README: all listed values are machine-learned estimates of what the stated method would give and should not be cited as calculations or measurements. Some random noise has been added.

The estimated r2SCAN minimum segregation energy (interface minus semiconductor interior, at the most favourable site) for P substituting for Si in the interfacial region of Lu3Si5 (AlB2 type with ordered vacancies)/Si(111) (remark: an idealized interface) is about -0.5 eV.
The estimated r2SCAN prediction for the interfacial dopant segregation energy of an extra Nb atom between lattice sites at the junction of Ni3Ge and SiGe(001) (remark: an idealized interface) is -2.4 eV.
In the estimated r2SCAN description of Sb on a host lattice site where Pt meets Si(001) (remark: an idealized interface), the solute segregation energy (energy with the dopant at its preferred interface site less that with it in the semiconductor) is -0.95 eV.
[estimated r2SCAN] The segregation energy (minimum dopant energy over interface sites minus its energy within the semiconductor) for Te substituting for Si at an interface site in the Pt2Si/SiGe(001) stack (remark: an idealized interface) is about -0.63 eV.
